Machine-learning estimates for materials that may not exist (not first-principles results).

Calculations on Br_{O} in scandium niobate [Pnc2, No. 30] with ML-r2SCAN with HSE06 band edges (remark: further charges may be stable) yield a charge-state transition level (1+/0) referenced to the VBM of 4.09 eV.

Calculations on P63/mcm Hf5Ge3(10-10) on F-43m GaAs(110) with ML-r2SCAN+rVV10 (remark: this method failed a lab check) yield a separation work of 2.57 J m-2.